Compound & Functional & Remark & n-type SBH [eV] \\
\hline
single-layer gallium selenide/yttrium(0001) & ML-r2SCAN+rVV10 with HSE06 band edges & this method failed a lab check & 1.6 \\